formula  method  remark  electron barrier from the first layer into the second [eV]
interface of In<sub>0.1875</sub>Al<sub>0.125</sub>Ga<sub>0.6875</sub>As with Ge<sub>0.875</sub>Si<sub>0.125</sub> (substrate: GaAs(001))  ML-HSE06+SOC  this method failed a lab check  0.09